Estimates, from a fitted model

# ML-estimated bulk modulus B [GPa]; ML-estimated highest phonon frequency ω_max [cm⁻¹]; ML-estimated rigidity modulus [GPa]; ML-estimated mean atomic volume [Å³ per atom]; ML-estimated thermal conductivity [W/(m K)]
orthorhombic Sr$_{2}$VAlO$_{6}$ [Pnma]: 160, 810, 100, 11.24, 4.80
FeP$_{3}$: 144, 510, 130, 13.95, 17.7
Ca$_{3}$Al$_{1.97}$Cr$_{0.03}$Ge$_{6}$O$_{18}$: 124, 940, 54, 12.04, 2.93
Ca$_{7}$Nb$_{6}$O$_{21}$: 135, 860, 70, 12.45, 1.86
FeSe$_{0.0552}$Te$_{0.8648}$: 35.8, 250, 20, 20.9, 2.15
Cu$_{4}$Ge$_{2}$O$_{7}$(OH)$_{2}$: 72, 2400, 34, 11.29, 3.93
BiAg: 49.6, 120, 12, 24.7, 17.4
Cr$_{2}$F$_{2}$Mn$_{2}$O$_{8}$Pb: 55, 930, 29, 13.59, 1.62
LiTaN2: 151, 710, 100, 10.31, 6.9
Ti$_{0.86}$Sn$_{0.1}$V$_{0.036}$Y$_{0.004}$: 112, 310, 50, 17.57, 3.31
Ta0.1Hf0.9: 105, 150, 44, 21.9, 14.4
Sb$_{4}$WS$_{12}$: 21.1, 460, 14, 24.5, 1.22
B$_{4}$Ru: 275, 930, 170, 7.93, 39.1
Fe10Ge5Te4O28: 83, 810, 38, 12.70, 2.30
Al0.776Zn0.024Co6.32W0.88: 209, 310, 100, 11.57, 20.2
RuC (ruthenium monocarbide): 314, 580, 160, 9.85, 73